* RbNaV2O6 in C2/c, monoclinic: ML-r²SCAN estimated Eg 3.53 eV